compound; space group; case; functional; result
Ca9As2S6(11-23) surface; R-3c; -; ML-DFT-r2SCAN; Ead of O using r²SCAN -0.56 eV
MnCO3 (manganese carbonate); Pnma; (121) surface plane; an ML model of the study of adsorption in HSE06+D4 (starting from r²SCAN's structures); adsorption energy ΔE_H calculated with HSE06+D4 1.05 eV
Cu2IrAu(10-1) surface; P21/m; -; an ML model of the study of adsorption in HSE06 (starting from r²SCAN's structures); E_ads(H) from HSE06 -0.51 eV
Li4CaAl5FeCo(001) surface; I4/mmm; -; an ML model of the study of adsorption in HSE06+D4 (starting from r²SCAN's structures); adsorption energy ΔE_S calculated with HSE06+D4 -2.51 eV
Sc3Rh4Ga(01-12) surface; R-3m; -; ML-DFT-r2SCAN; r2SCAN Ead(HCOO) -3.37 eV
Co12Au7Ga4(001) surface; C2/m; -; an ML model of the study of adsorption in HSE06 (starting from r²SCAN's structures); HSE06 adsorption energy of OH 1.24 eV
Pt8Al2Si(010) surface; C2/m; -; ML-DFT-r2SCAN; Ead of H using r²SCAN -0.59 eV
Hf5Zr4Sc6N5; P2/m; (10-1) surface; an ML model of the study of adsorption in HSE06+D4 (starting from r²SCAN's structures); adsorption energy ΔE_O calculated with HSE06+D4 -3.80 eV
Sr6RhN(001) surface; C2/m; -; ML-RPBE; RPBE Ead(COOH) -1.75 eV
Y6Cu2Ge4Te3Se3(10-14) surface; R-3m; -; an ML model of the study of adsorption in HSE06 (starting from r²SCAN's structures); HSE06 adsorption energy of OH -1.14 eV
Rh2TiSn; P4/mmm; (100) surface; ML-DFT-r2SCAN; r2SCAN Ead(OH) -1.66 eV
Tb2Fe2NiSi5(130) surface; Ibam; -; ML-RPBE; hydrogen adsorption energy calculated with the RPBE functional -0.52 eV
Mg6GeAsN2(100) surface; Fm-3m; -; ML-RPBE; hydrogen adsorption energy calculated with the RPBE functional -0.60 eV
SrCu3O4(001) surface; Cmmm; -; ML-DFT-r2SCAN; r2SCAN Ead(H2O) -0.90 eV
ScTi4N5; C2/m; (20-1) surface; an ML model of the study of adsorption in HSE06 (starting from r²SCAN's structures); E_ads(H) from HSE06 0.13 eV
Nb2ReZn(331) surface; Fm-3m; -; ML-DFT-r2SCAN; Ead of H using r²SCAN -0.95 eV
CuSnO3; R-3; (0001) surface; an ML model of the study of adsorption in HSE06 (starting from r²SCAN's structures); HSE06 adsorption energy of OH 2.07 eV
BaSrO2(10-10) surface; P3121; -; ML-RPBE; RPBE Ead(CO) -0.82 eV
WGaB; Cmcm; (010) surface; ML-BEEF-vdW, on RPBE's structures; energy of adsorption Ead of hydrogen at the BEEF-vdW level -0.43 eV
CaSi3B2(10-11) surface; P6/mmm; -; ML-DFT-r2SCAN; r2SCAN Ead(NH3) -1.12 eV
Rb5Ta12N20(021) surface; C2/m; -; an ML model of the study of adsorption in HSE06 (starting from r²SCAN's structures); E_ads(O) from HSE06 -0.74 eV
alpha-Ti2Be17(0001) surface; -; -; ML-BEEF-vdW, on RPBE's structures; energy of adsorption Ead of hydrogen at the BEEF-vdW level -0.83 eV
Al3GeN4(100) surface; Pm-3m; -; ML-RPBE; oxygen adsorption energy calculated with the RPBE functional 0.03 eV
Hf5Ti2N8(100) surface; Cmmm; -; an ML model of the study of adsorption in HSE06+D4 (starting from r²SCAN's structures); adsorption energy ΔE_O calculated with HSE06+D4 -0.69 eV